Estimates from a network trained on simulations for possibly hypothetical materials (not simulated directly)

Task: estimate the ML-r2SCAN result for Ni6MgSn (Cmmm).
Answer: Poisson ratio (ν) 0.307

Task: estimate the ML-r2SCAN+rVV10 result for rhombohedral Fr2RbEuCl6 (R-3m, #166).
Answer: energy separation to the next valence band of the same spin 0.005 eV

Task: estimate the ML-HSE06+SOC result for the CdTe/Zn0.1875Cd0.25Mg0.5625Te heterojunction on a (001) HgS substrate.
Answer: estimated band gap of the first layer 0.93 eV

Task: estimate the ML-r2SCAN and r2SCAN+rVV10 result for tetragonal BeGa2Se4 (I-4, #82).
Answer: reflectivity below the band gap 0.197

Task: estimate the ML-r2SCAN+U result for monoclinic Sr2VO(PO4)2 (C2/c, #15).
Answer: vibrational free energy at 1000 K -183 meV/atom

Task: estimate the ML-r2SCAN result for rhombohedral SrMgSeZn (R3m, #160).
Answer: elastic modulus c33 67 GPa

Q: What does ML-r2SCAN+rVV10 give for triclinic YLu3Ag4Hg4Se12 (P-1, #2)?
A: The average phonon frequency is 107 cm-1.

Q: What does ML-r2SCAN shifted to the HSE06 gap give for triclinic CrMo3O12 (P1, #1)?
A: The estimated absorption edge offset above Eg is 0.125 eV.

Task: estimate the ML-r2SCAN result for monoclinic Mg3Au4Ni2 (C2/m, #12).
Answer: ε2^inter(1.5 eV) 21.2

Task: estimate the ML-r2SCAN result for a (100)-oriented surface of tetragonal BaWN2 (I4_1/amd, #141).
Answer: mean tensile surface stress (τ11 + τ22)/2 0.83 N/m

Task: estimate the ML-r2SCAN result for ZrScNi3Pt (F-43m).
Answer: density of states at the Fermi energy 0.665 per eV per atom

Task: estimate the ML-r2SCAN result for orthorhombic Sr6ZrCdB12O27 (Cmcm, #63) (300 K).
Answer: κL at 100 nm grain size 2.10 W/m·K

Task: estimate the ML-r2SCAN+rVV10 and r2SCAN result for cubic ordered Mg0.125Cd0.875Se (F-43m, #216).
Answer: (k_t²)_max 0.88 %

Q: What does ML-r2SCAN give for tetragonal Na2RuF6 (P4_2/mnm, #136) (300 K)?
A: The % of heat-carrying phonon scattering from 4ph processes is 19.0.

Task: estimate the ML-r2SCAN+rVV10 result for orthorhombic K2ReSBr5 (Pnma, #62).
Answer: elastic modulus c33 27 GPa

Task: estimate the ML-r2SCAN with HSE06 band edges result for Ta5Si3 on c-BN(001) (remark: this method failed a lab check).
Answer: p-type barrier height 2.72 eV